Estimated by a model fitted to DFT

formula  method  remark  work of separation [J/m²]
Fm-3m ScAs(100) on P-3m1 Er2O2Se(01-11)  estimated r2SCAN+rVV10  this method failed a lab check: work of separation  1
Nb3Sn(110)/LaGaO3(001) interface  estimated r2SCAN+rVV10  this method failed a lab check: work of separation  2.9
I41/amd TiO2(101) on Pmc21 ScAlN2(100) [wurtzite (11-20)]  estimated r2SCAN+rVV10  -  1.7
TiRu(110)/GaSb(110) interface  estimated r2SCAN+rVV10  this method failed a lab check: work of separation  2.6
Pm-3m VRh3(110) on F-43m ZrCoBi(110)  estimated r2SCAN+rVV10  this method failed a lab check: work of separation  3.3
Pm-3m VIr3(110) on Cc Cu2GeSe3(010)  estimated r2SCAN+rVV10  this method failed a lab check: work of separation  3.2
DyH2(111)/InGaSb2(001) [zincblende (100)] interface  estimated r2SCAN+rVV10  this method failed a lab check: work of separation  1.2
Sr(111) on top of Pd2Si(10−11)  estimated r2SCAN+rVV10  this method has passed no lab check, and failed one on pairs that react  2.3